Machine-learning estimates, not calculations

Task: estimate the estimated HSE06 result for Ta on Hf's site next to W on Hf's site in HfO2 (Pca21) (remark: shallow levels aren't counted).
Answer: location of ε(0/-1) above the valence band edge 4.73 eV

Task: estimate the ML-r2SCAN result for Ni in interstitial configuration in charge state +1 in SiC (4H).
Answer: rate-limiting migration barrier 1.56 eV